Machine-learning estimates, not calculations

1. Imma BaAg₂(112) on P4/nmm TaMoN(001): surrogate r2SCAN+rVV10 separation work 1.19 J/m^2
2. P2₁2₁2 Pd₇Se₄(110) on P2₁/m MoTe₂(001): surrogate r2SCAN+rVV10 separation work 0.98 J/m^2
3. I41/amd Mo2N(001) on R-3m CuAlO2(11-20): surrogate r2SCAN+rVV10 (remark: this method failed a lab check: work of separation) separation work 1.78 J/m^2
4. P21212 Pd7Se4(010) on Fm-3m Ir(111): surrogate r2SCAN+rVV10 separation work 2.77 J/m^2
5. Cmc2₁ Si₂N₂O(110) on P2₁/m TiS₃(001): surrogate r2SCAN+rVV10 separation work 0.5 J/m^2
6. P4/mmm MnPt(110) on Fm3̄m Co₂FeAl(110): surrogate r2SCAN+rVV10 separation work 4 J/m^2
7. Pnma HfSi(001) on F4̄3m ZnS(111)B: surrogate r2SCAN+rVV10 (remark: this method failed a lab check: work of separation) separation work 1.63 J/m^2
8. P6₃22 Ni₃N(0001) on Fm3̄m LaH₂(111): surrogate r2SCAN+rVV10 separation work 2.87 J/m^2
9. Pnma LaYO3(001) on Pnma LaLuO3(001): surrogate r2SCAN+rVV10 separation work 2.77 J/m^2
10. P4₂/mnm Ti₂N(110) on P4/nmm SrHCl(001): surrogate r2SCAN+rVV10 (remark: this method failed a lab check: work of separation) separation work 0.67 J/m^2
11. P6̄2m Pt₂Ge(112̄1) on P6̄m2 TaN(112̄0): surrogate r2SCAN+rVV10 separation work 3.51 J/m^2
12. Pnma CoB(110) on Im-3m Ta(110): surrogate r2SCAN+rVV10 separation work 5.64 J/m^2
13. P6₃/mmc Lu(101̄1) on P6̄2m CaAgP(101̄0): surrogate r2SCAN+rVV10 (remark: this method failed a lab check: work of separation) separation work 2.74 J/m^2
14. Pm-3m CsPbBr3(100) on Pm-3m BaZrO3(100): surrogate r2SCAN+rVV10 separation work 1.05 J/m^2
15. I4/mmm TiGa3(112) on F-43m ZnS(110): surrogate r2SCAN+rVV10 (remark: this method failed a lab check: work of separation) separation work 0.91 J/m^2
16. P6₃/mmc LiO(0001) on Fdd2 PtF₄(100): surrogate r2SCAN+rVV10 separation work 1.72 J/m^2